Ag4HgGe2S7 (Cc), Co on Ge's site, in the growth that favours it most / ML-r2SCAN with HSE06 band edges (remark: further charges may be stable) / formation energy with Fermi level in mid gap 0.94 eV
CdMgSe2 (P3m1), (11-20) surface, from the bulk band edges / ML-r2SCAN+rVV10 / ionization energy 6.16 eV
orthorhombic Be$_{2}$AsP$_{3}$ (Imm2, No. 44) / ML-DFT (r2SCAN) / shear modulus 74 GPa
Fe2Mn4Au3 (C2/m) / ML-DFT (r2SCAN) / formation energy -0.11 eV per atom
orthorhombic TlF (100) on top of triclinic HfZrO$_{4}$ (001) [baddeleyite (001)] / ML-r2SCAN+rVV10 with HSE06 band edges / valence offset (film less substrate) 1.31 eV
monoclinic YEr$_{2}$Al$_{6}$Au$_{6}$ (C2/m, No. 12) / ML-DFT (PBEsol) (remark: 4f levels left out) / estimated band gap 0.00 eV
Sr-ended SrHfO$_{3}$ (010) covered by Al (111) / ML-r2SCAN+rVV10 (remark: this method failed a lab check) / work of separation 1.00 J/m²
(10$\bar{1}$) monoclinic ScSbO$_{3}$ surface (C2/c, No. 15) / ML-DFT (r2SCAN) / ionization energy 5.90 eV
monoclinic LaDy$_{8}$CuSe$_{3}$O$_{11}$ (Pm, No. 6) / ML-DFT (r2SCAN) / bulk modulus 115 GPa
hexagonal Ru (ruthenium) (P6$_{3}$/mmc, No. 194), germanium dissolved at low concentration / ML-DFT (r2SCAN) / heat of solution from its element 0.22 eV
MgS0.875Se0.125/GaP0.5Sb0.5 on In0.55Ga0.45As(110) / ML-HSE06 + spin-orbit coupling (remark: this method failed a lab check) / hole barrier from the first layer into the second -2.30 eV
monoclinic Ta$_{10}$Ti$_{3}$VAsC$_{7}$ (Cm, No. 8) / ML-r2SCAN, from the Fermi surface / mean plasma frequency 2.48 eV
(110) tetragonal LiMg$_{2}$Ga$_{4}$ surface (I4/mmm, No. 139) / ML-DFT (r2SCAN) / surface energy 0.69 J/m²
amorphous In$_{0.5}$Si$_{0.5}$O$_{1.75}$ / ML-r2SCAN+rVV10 (remark: a learned potential made the glass) / density 4.54 g/cm³
1L-Sb$_{2}$Te$_{3}$ supported on Bi (01$\bar{1}$2) / ML-r2SCAN+rVV10 / unrelaxed work of separation 0.36 J/m²
monolayer HfS2 on HfTe2 / ML-r2SCAN+rVV10 with HSE06 band edges (remark: this method failed a lab check) / electron barrier 0.26 eV